Task: estimate the ML-HSE06+SOC result for an AlxGa1−xSb (x = 0.375)/InxAl1−xAs (x = 0.4375) heterostructure grown on InP(001) (remark: this method failed a lab check).
Answer: electron barrier from Al0.375Ga0.625Sb into In0.4375Al0.5625As -0.36 eV

Task: estimate the ML-HSE06+SOC result for In0.5Ga0.5As/In0.1875Al0.8125As on InP(001) (remark: this method failed a lab check).
Answer: electron barrier from In0.5Ga0.5As into In0.1875Al0.8125As 0.75 eV

Q: What does ML-HSE06+SOC give for a Si1−xSnx (x = 0.0625)/Si0.71875Ge0.1875Sn0.09375 heterostructure grown on Ge0.9Sn0.1(110) (remark: this method failed a lab check)?
A: The electron barrier from Si0.9375Sn0.0625 into Si0.71875Ge0.1875Sn0.09375 is 0.14 eV.

Q: What does ML-HSE06+SOC give for an In0.125Al0.5Ga0.375As/AlxGa1−xAs (x = 0.3125) heterostructure grown on In0.25Ga0.75As(001) (remark: this method failed a lab check)?
A: The electron barrier from In0.125Al0.5Ga0.375As into Al0.3125Ga0.6875As is -0.11 eV.

Task: estimate the ML-HSE06+SOC result for an InAs1−xPx (x = 0.6875)/CdxMg1−xS (x = 0.25) heterostructure grown on InP(001) (remark: this method failed a lab check).
Answer: electron barrier from InAs0.3125P0.6875 into Cd0.25Mg0.75S 0.73 eV

Q: What does ML-HSE06+SOC give for an InP/Al0.375Ga0.625As0.3125Sb0.6875 heterostructure grown on InP(001) (remark: this method failed a lab check)?
A: The electron barrier from InP into Al0.375Ga0.625As0.3125Sb0.6875 is 0.64 eV.

Q: What does ML-HSE06+SOC give for an AlxGa1−xP (x = 0.1875)/ZnxMg1−xS (x = 0.4375) heterostructure grown on Zn0.875Cd0.125S(001) (remark: this method failed a lab check)?
A: The electron barrier from Al0.1875Ga0.8125P into Zn0.4375Mg0.5625S is 0.13 eV.

Q: What does ML-HSE06+SOC give for a Ge/Al0.5625Ga0.4375As0.8125P0.1875 heterostructure grown on GaAs(110) (remark: this method failed a lab check)?
A: The electron barrier from Ge into Al0.5625Ga0.4375As0.8125P0.1875 is 0.21 eV.

Task: estimate the ML-HSE06+SOC result for an InAs/AlxGa1−xSb (x = 0.6875) heterostructure grown on GaAs(001) (remark: this method failed a lab check).
Answer: electron barrier from InAs into Al0.6875Ga0.3125Sb 0.65 eV

Q: What does ML-HSE06+SOC give for a Ge1−xSnx (x = 0.09375)/Si1−xGex (x = 0.71875) heterostructure grown on Si0.25Ge0.75(001) (remark: this method failed a lab check)?
A: The electron barrier from Ge0.90625Sn0.09375 into Si0.28125Ge0.71875 is 0.01 eV.

Q: What does ML-HSE06+SOC give for an InxGa1−xAs (x = 0.5625)/Al0.0625Ga0.9375As0.625P0.375 heterostructure grown on GaAs(001) (remark: this method failed a lab check)?
A: The electron barrier from In0.5625Ga0.4375As into Al0.0625Ga0.9375As0.625P0.375 is 0.64 eV.

Q: What does ML-HSE06+SOC give for an AlxGa1−xN (x = 0.625)/In0.125Al0.625Ga0.25N heterostructure grown on GaN(0001) (remark: this method failed a lab check)?
A: The electron barrier from Al0.625Ga0.375N into In0.125Al0.625Ga0.25N is -0.43 eV.

Q: What does ML-HSE06+SOC give for Zn0.0625Mg0.9375S/In0.3125Ga0.6875As0.4375P0.5625 on Ge(110) (remark: this method failed a lab check)?
A: The electron barrier from Zn0.0625Mg0.9375S into In0.3125Ga0.6875As0.4375P0.5625 is -0.51 eV.

Q: What does ML-HSE06+SOC give for Si0.125Ge0.875/Si0.59375Ge0.40625 on Ge0.9375Sn0.0625(110) (remark: this method failed a lab check)?
A: The electron barrier from Si0.125Ge0.875 into Si0.59375Ge0.40625 is -0.13 eV.

Q: What does ML-HSE06+SOC give for an InAs1−xPx (x = 0.3125)/AlP1−xSbx (x = 0.625) heterostructure grown on In0.25Ga0.75Sb(001) (remark: this method failed a lab check)?
A: The electron barrier from InAs0.6875P0.3125 into AlP0.375Sb0.625 is 0.78 eV.

Q: What does ML-HSE06+SOC give for an AlxGa1−xAs (x = 0.1875)/In0.5Al0.4375Ga0.0625P heterostructure grown on GaAs(001) (remark: this method failed a lab check)?
A: The electron barrier from Al0.1875Ga0.8125As into In0.5Al0.4375Ga0.0625P is 0.03 eV.

Q: What does ML-HSE06+SOC give for an InxAl1−xP (x = 0.5625)/HgxMg1−xS (x = 0.125) heterostructure grown on GaAs(001) (remark: this method failed a lab check)?
A: The electron barrier from In0.5625Al0.4375P into Hg0.125Mg0.875S is -0.23 eV.

Task: estimate the ML-HSE06+SOC result for an InP/InxAl1−xAs (x = 0.75) heterostructure grown on GaP0.5625Sb0.4375(001) (remark: this method failed a lab check).
Answer: electron barrier from InP into In0.75Al0.25As -0.09 eV

Task: estimate the ML-HSE06+SOC result for a ZnxCd1−xSe (x = 0.5625)/InAs1−xPx (x = 0.3125) heterostructure grown on InP(001) (remark: this method failed a lab check).
Answer: electron barrier from Zn0.5625Cd0.4375Se into InAs0.6875P0.3125 -0.34 eV

Task: estimate the ML-HSE06+SOC result for an AlAs/Hg0.125Zn0.875S0.4375Te0.5625 heterostructure grown on InP(001) (remark: this method failed a lab check).
Answer: electron barrier from AlAs into Hg0.125Zn0.875S0.4375Te0.5625 -0.06 eV

Q: What does ML-HSE06+SOC give for GaSb/Al0.375Ga0.625Sb on InP(001) (remark: this method failed a lab check)?
A: The electron barrier from GaSb into Al0.375Ga0.625Sb is 0.01 eV.

Task: estimate the ML-HSE06+SOC result for an InxGa1−xAs (x = 0.375)/In0.9375Al0.0625As0.5P0.5 heterostructure grown on In0.8125Ga0.1875P(001) (remark: this method failed a lab check).
Answer: electron barrier from In0.375Ga0.625As into In0.9375Al0.0625As0.5P0.5 0.10 eV

Task: estimate the ML-HSE06+SOC result for an AlP1−xSbx (x = 0.625)/ZnSe1−xTex (x = 0.375) heterostructure grown on In0.1875Ga0.8125As(001) (remark: this method failed a lab check).
Answer: electron barrier from AlP0.375Sb0.625 into ZnSe0.625Te0.375 0.07 eV

Q: What does ML-HSE06+SOC give for an In0.625Al0.1875Ga0.1875As/AlSb heterostructure grown on AlSb(110) (remark: this method failed a lab check)?
A: The electron barrier from In0.625Al0.1875Ga0.1875As into AlSb is 1.43 eV.